Learned estimates of DFT results for materials that may not exist (not simulated directly).

Q: What does ML-r2SCAN give for triclinic SnHf₃Ba₄O₁₂ (space group P1̄)?
A: The largest phonon band gap is 94 cm-1.

Q: What does ML-r2SCAN+rVV10 give for MgZrF6 (space group P-31c)?
A: The largest phonon band gap is 72 cm-1.

Task: estimate the ML-r2SCAN+rVV10 result for monoclinic CdAs₄H₈Br₂ (space group C2/m).
Answer: largest phonon band gap 1478 cm-1

Q: What does ML-r2SCAN+U give for tetragonal WNb₂Cr₃O₁₂ (space group I4₁md)?
A: The largest phonon band gap is 20 cm-1.

Task: estimate the ML-r2SCAN+U result for tetragonal Mn₂CaSrO₅ (space group P4/mmm).
Answer: largest phonon band gap 6 cm-1

Task: estimate the ML-r2SCAN+rVV10 result for orthorhombic HgP (space group Pbca).
Answer: largest phonon band gap 101 cm-1

Task: estimate the ML-r2SCAN result for tetragonal ZnSi₂ (space group P4₃2₁2).
Answer: largest phonon band gap 28 cm-1

Task: estimate the ML-r2SCAN result for NbCuAl2 (space group Cmcm).
Answer: largest phonon band gap 15 cm-1

Q: What does ML-r2SCAN+U+rVV10 give for AgNiF3 (space group Pnma)?
A: The largest phonon band gap is 12 cm-1.

Task: estimate the ML-r2SCAN result for orthorhombic Zn₄TeO₃ (space group Fmmm).
Answer: largest phonon band gap 28 cm-1

Q: What does ML-r2SCAN give for tetragonal InKCaF₆ (space group P4₂nm)?
A: The largest phonon band gap is 37 cm-1.

Task: estimate the ML-r2SCAN result for hexagonal Mg₂Y (space group P6₃/mmc).
Answer: largest phonon band gap 12 cm-1

Q: What does ML-r2SCAN+rVV10 give for C4H10NiCl4F6N2 (space group C2/c)?
A: The largest phonon band gap is 1475 cm-1.

Q: What does ML-r2SCAN give for monoclinic TlLiAs₂O₇ (space group P2₁)?
A: The largest phonon band gap is 139 cm-1.

Task: estimate the ML-r2SCAN result for cubic Au₇Hf (space group Fm3̄m).
Answer: largest phonon band gap 8 cm-1

Task: estimate the ML-r2SCAN result for orthorhombic ZnOHCl (space group Pbca).
Answer: largest phonon band gap 2669 cm-1